The (110) surface of Au3Co4 (space group I4/mmm) was studied in ML-r2SCAN meta-GGA, where its r2SCAN-calculated oxygen adsorption energy ΔE_O equals 0.59 eV.

Within ML-RPBE, the (100) surface of ZrTaGa2 (space group Pnma) is found to have a DFT-RPBE adsorption energy E_ads of Cl of -2.00 eV.